Surrogate-model predictions

With surrogate r2SCAN+rVV10, we obtain for trigonal lanthanum oxide (0001) deposited on monoclinic lanthanum niobate (110) a separation work of 1.1 J/m².